Surrogate-model predictions

## Ca(111) on VN(001) (rock salt structure)
estimated r²SCAN+rVV10 results
remark: this method has passed no lab check, and failed one on pairs that react
work of separation: 1.56 J/m2

## β′-TaRu (110) on orthorhombic CuTe (001)
estimated r²SCAN+rVV10 results
work of separation: 2.01 J/m2

## cubic YH2 (111) on cubic Fe4N (100)
estimated r²SCAN+rVV10 results
work of separation: 2.26 J/m2

## antiperovskite Ti3InN (110) on hexagonal SrCuAs (10-12)
estimated r²SCAN+rVV10 results
remark: this method failed a lab check: work of separation
work of separation: 2.37 J/m2